# ML estimates for materials that may not exist (not simulated directly)

When silver oxide (110) with a nickel(100) overlayer is calculated with ML-r2SCAN+rVV10 with HSE06 band edges (remark: this method failed a lab check), the n-type SBH is 0.16 eV.
When Fm-3m Ca(110) on I-42d SiO2(001), fit 2 is calculated with ML-r2SCAN+rVV10 with HSE06 band edges (remark: this method failed a lab check), the n-type SBH is 1.52 eV.
We ran ML-r2SCAN+rVV10 with HSE06 band edges on copper cadmium germanium selenide (103) with a molybdenum(111) overlayer (remark: this method failed a lab check) and found that its n-type SBH is 0.21 eV.
We ran ML-r2SCAN+rVV10 with HSE06 band edges on Cmcm Pd3Te2(010) on Pca21 CoAsS(010) (remark: this method failed a lab check) and found that its n-type SBH is 0.83 eV.